Output of a DFT surrogate (not simulated directly)

Cr1 K1 P2 S6 Se1 (space group C2) | ML-r²SCAN+rVV10 | hole mass: 3.4 m_e